Estimates, from a fitted model

Room-temperature ML-estimated refractive index of Yb2ZnS4: 2.36